# Values estimated by a neural network for real and hypothetical materials (not simulated directly)

Calculations on Sc₃ZrC₂Sb₂ (P3m1, No. 156) with ML-r2SCAN yield an enthalpy of formation of -0.9 eV atom⁻¹.